According to ML-r2SCAN, Sc in dilute solid solution in bcc Ta has a dissolution energy from the elemental solute of 0.85 eV.

At the ML-r²SCAN and HSE06 level, Ir1 O6 Si1 Sr1 [Cmcm] shows a static relative permittivity of 18.3.